Surrogate-model predictions

Task: estimate the estimated HSE06 result for a N atom at an interstitial site beside Ta at a Hf site in HfO2 (space group Pca21).
Answer: binding energy (positive if they attract) (between neutral defects) 2.54 eV

Task: estimate the estimated HSE06 result for a nearest-neighbor pair of F in place of one O atom and Be replacing an Al atom in θ-Al2O3.
Answer: binding energy of the complex formed via Be_Al(0) + F_O(+1) → Be_Al–F_O(+1) 0.42 eV

Q: What does estimated HSE06 give for the Ga-on-Si substitution paired with an interstitial N atom at nearest-neighbour distance in 4H-SiC (remark: shallow levels aren't counted)?
A: The -1/-2 level, VBM-referenced is 2.67 eV.